Surrogate-model predictions

InGaZnO4 [P2/m], Cd on Ga's site next to Ti on Ga's site, an ordered alloy by surrogate HSE06 => association energy for Cd(Ga)^0 + Ti(Ga)^+ -> (Cd(Ga)–Ti(Ga))^+ (positive means attraction) 0.2 eV
monoclinic hafnia, Si incorporated on the Hf sublattice adjacent to Be incorporated on the Hf sublattice by ML-estimated HSE06 => association energy for neutral pair from neutral constituents (positive means attraction) 1.28 eV
zincblende gallium(III) arsenide [F-43m], Y incorporated on the Ga sublattice adjacent to Al incorporated on the Ga sublattice by ML-estimated HSE06 => association energy for Al(Ga)^0 + Y(Ga)^0 -> (Al(Ga)–Y(Ga))^0 (positive means attraction) 0.01 eV
Al2O3 [R-3c], Te migration by the interstitial mechanism, corundum, charge -2 by ML-r2SCAN => migration barrier 2.05 eV